Approximate values from a learned model:

Within ML-r2SCAN+rVV10, tetragonal ZrSiS (001) deposited on rhombohedral MoB$_2$ (01$\bar{1}$2) is found to have an interfacial contact potential of 0.38 eV.
tetragonal Zr$_6$CoPd (I4/mmm) was studied in ML-r2SCAN meta-GGA, where its N(E$_F$) including spin-orbit coupling equals 0.77 per eV per atom.